Rough figures, taken from calculations and perturbed at random.

The approximate HSE06 value of the pairing energy for Fermi level at the conduction band minimum (energy cost of separating the pair) for a complex of an interstitial H atom and an interstitial H atom in α-SnO (P4/nmm) is 1.5 eV.
Note on a complex of C substituting for O and Ca substituting for Al in sapphire (Al₂O₃) (remark: the host may rearrange around C_O–Ca_Al(+3); C_O(+4) may not be converged): pairing energy for C_{O}⁺⁴ + Ca_{Al}⁻¹ → (C_{O}–Ca_{Al})⁺³ (energy cost of separating the pair) with approximate r²SCAN is about 3.1 eV.
With approximate HSE06, the pairing energy for N_{O}⁺² + N_{O}⁺² → (N_{O}–N_{O})⁺⁴ (energy cost of separating the pair) for N on O's site next to N on O's site in rhombohedral LaAlO3 (R-3c) (remark: the host may rearrange around N_O(+2)) is 3.46 eV.
The approximate r²SCAN prediction for the pairing energy for Y_{La}⁰ + V_{La}⁰ → (Y_{La}–V_{La})⁰ (energy cost of separating the pair) of a complex of Y substituting for La and a La vacancy in hexagonal La₂O₃ (remark: the host may rearrange around Y_La–v_La(0); the host may rearrange around v_La(0)) is 0.26 eV.
